Approximate values from a learned model for materials that may not exist (not first-principles results).

ML-r2SCAN+rVV10 predicts that Cs2H19C16S2N11O6 [R3, no. 146] has a hole effective mass m_p* of 17 m₀.